Output of a DFT surrogate (not calculations):

Task: estimate the ML-r2SCAN+rVV10 result for NaYH28C24O18 (space group P32, No. 145).
Answer: conduction-band effective mass 10 m_0

Task: estimate the ML-r2SCAN+U result for Ce2OCl3 (space group C2/m, No. 12).
Answer: conduction-band effective mass 14 m_0

Q: What does ML-r2SCAN+U+rVV10 give for NiMnI4 (space group R-3m)?
A: The conduction-band effective mass is 2.1 m_0.

Task: estimate the ML-r2SCAN+rVV10 result for Sc2SrSe4 (space group P2/m, No. 10).
Answer: conduction-band effective mass 0.5 m_0